Output of a DFT surrogate for possibly hypothetical materials (not calculations).

ML-r²SCAN run on BiTiNbO6(10-10) (P-31c), from the bulk band edges finished: IP = 5.52 eV
ML-HSE run on Ta2Sn8TeRu9(100) (Pnnm), from the bulk band edges finished: IP = 4.91 eV
ML-HSE run on C17H16ClNO2(01-1) (P-1), from the bulk band edges finished: IP = 5.77 eV
ML-HSE run on Li2MnP4O12(101) (Pnma), from the bulk band edges finished: IP = 7.41 eV
ML-HSE run on K6Mg2FeTe12 (I-42d), (102) surface, from the bulk band edges finished: IP = 4.70 eV
ML-r²SCAN run on ABW-type LiZnPO4·H2O(100), from the bulk band edges finished: IP = 7.30 eV
ML-r2SCAN+rVV10 run on Al2S3(21-31) (P321), from the bulk band edges finished: IP = 6.50 eV
ML-HSE run on Ca2Bi2O5 (P-1), (10-1) surface, from the bulk band edges finished: IP = 5.18 eV
ML-HSE run on ordered RaMo0.5W0.5O4(20-1) (Cm), from the bulk band edges finished: IP = 7.21 eV
ML-HSE run on CrSnTiO6(100) (P42nm), from the bulk band edges finished: IP = 8.36 eV
ML-HSE run on ZnGe(PO4)2(10-1) (C2/m), from the bulk band edges finished: IP = 9.43 eV
ML-r²SCAN run on AgCd2GaSe4(001) (I-42m), from the bulk band edges finished: IP = 5.46 eV
ML-HSE run on HgTi2O2(PO4)2 (P21/c), (010) surface, from the bulk band edges finished: IP = 8.69 eV
ML-r2SCAN+rVV10 run on Cs2LiGaI6(013) (Imm2), from the bulk band edges finished: IP = 5.98 eV
ML-HSE run on Ba2Al3Ga2AgS10 (R-3m), (10-17) surface, from the bulk band edges finished: IP = 6.04 eV
ML-HSE run on Be2Sn2Sb3As (C2), (100) surface, from the bulk band edges finished: IP = 4.84 eV
ML-HSE run on Sb2Te2S(010) (Pnma), from the bulk band edges finished: IP = 4.90 eV
ML-HSE run on BaSrSF2(100) (Amm2), from the bulk band edges finished: IP = 4.88 eV
ML-r2SCAN+U run on MgCaO3 (Cmcm), (112) surface, from the bulk band edges finished: IP = 4.71 eV
ML-HSE run on AgZn2ScO4 (P-3m1), (0001) surface, from the bulk band edges finished: IP = 4.59 eV
ML-HSE run on MgSiAsP(301) (I212121), from the bulk band edges finished: IP = 5.72 eV
ML-r2SCAN+rVV10 run on C7H6ClNO5(001) (P21), from the bulk band edges finished: IP = 6.65 eV
ML-HSE run on Cr3O8 (Pnnm), (010) surface, from the bulk band edges finished: IP = 9.05 eV
ML-HSE run on Zn16Si8O31S(011) (P1), from the bulk band edges finished: IP = 7.94 eV